# Learned estimates of DFT results

Calculations on Cs4Sr3F10 (Cmce) with ML-DFT-HSE06 yield an estimated electronic band gap of 7.96 eV.
With ML-DFT-r2SCAN, we obtain for Na6Pb3P4S16 (R3m) (remark: without LO-TO splitting) a highest Γ-point phonon frequency of 566 cm^-1.
With ML-DFT-r2SCAN, we obtain for K2Ge(BrO3)6 (R-3) (remark: without LO-TO splitting) a highest Γ-point phonon frequency of 872 cm^-1.
Calculations on C7H5IN2Au (P-1) with ML-r²SCAN+rVV10 yield an estimated electronic band gap of 1.89 eV.
With ML-r²SCAN+rVV10 with HSE06 band edges, we obtain for the 1L-MoSSe (Se side down)/titanium (10-11) interface (remark: this method failed a lab check) an electron barrier height of 0.94 eV.
With ML-r²SCAN+rVV10, we obtain for bilayer PbCAsH3O3 (remark: this method failed a lab check) a work of separation of 0.251 J m-2.
With ML-r²SCAN+rVV10, we obtain for Sr3MgSe4 (Cmmm) a valence-band hole effective mass of 0.85 m0.
With ML-DFT-r2SCAN, we obtain for a (010)-oriented surface of Ta32Mo2N35 (Cmmm) an oxygen adsorption energy calculated with the r²SCAN functional of -0.91 eV.
Calculations on AlCu4GeSb2Se8 (P1) with ML-DFT-r2SCAN (remark: without LO-TO splitting) yield a highest Γ-point phonon frequency of 325 cm^-1.
With ML-DFT-r2SCAN, we obtain for In2Te (I4/mmm) a G of 14.5 GPa.
With ML-DFT-r2SCAN, we obtain for CaMnV2Sn2AsP (R-3m) an estimated electronic band gap of 0.00 eV.
With ML-r²SCAN+rVV10, we obtain for the 1L-WSe2/copper (110) interface a work of separation without relaxation of 0.89 J m-2.
With ML-DFT-r2SCAN, we obtain for a (010)-oriented surface of Ni6Zr7S14 (P21/c) (from the bulk band edges) an IP of 4.84 eV.
Calculations on a-S31Te24Se24Ta21 with ML-r²SCAN+rVV10 (remark: a learned potential made the glass) yield an E of 27.4 GPa.
Calculations on a neutral zirconium vacancy defect in Zr6CuAl (I4/mmm) (zirconium-rich environment) with ML-DFT-r2SCAN yield a formation energy of 2.01 eV.
With ML-DFT-r2SCAN, we obtain for a-B2O3-SiO2-P2O5 (34.1 mol% B2O3 and 10.9 mol% P2O5, balance SiO2) (remark: a learned potential made the glass) a static dielectric constant ε0 of 3.80.
Calculations on the molybdenum (110)/vanadium pentoxide (001) interface with ML-r²SCAN+rVV10 (remark: this method failed a lab check) yield a work of separation of 2.61 J m-2.
With ML-DFT-r2SCAN, we obtain for scandium arsenide in contact with AlGaAs2 (001) a γ_int of 0.96 J m-2.
Calculations on MgAl3Fe9Ni9Pt6 (P4mm) with ML-DFT-r2SCAN yield a resistivity ρ at 300 K of 10.3 micro-ohm cm.
Calculations on CaPdSb (F-43m) with ML-DFT-r2SCAN yield an estimated electronic band gap of 0.00 eV.
With ML-DFT-HSE06, we obtain for PaI2Br2 (Cmmm) an ε∞ of 4.18.
With ML-DD-r²SCANH, we obtain for Be4B6O12S (P63mc) an estimated electronic band gap of 10.40 eV.
Calculations on B and Ni on each other's sites in CaNiB4 (R-3m) (charge: 0) with ML-DFT-r2SCAN yield a formation energy of a close antisite pair of 2.71 eV.
With ML-r²SCAN+rVV10, we obtain for the (103) surface of Sr7PbBi2O2 (I4/mmm) a surface energy per unit area of 0.77 J m-2.